Estimated by a model fitted to DFT

cubic HfB$_{12}$ (110) on a eulytine-type Bi$_{4}$Ge$_{3}$O$_{12}$ (110) substrate was studied in ML-predicted r2SCAN+rVV10 (remark: this method failed a lab check: work of separation), where its separation work equals 2.09 J m-2.

Within ML-predicted r2SCAN+rVV10, cubic ScPdSb (110) on a double perovskite Ca$_{3}$WO$_{6}$ (010) substrate is found to have a separation work of 1.61 J m-2.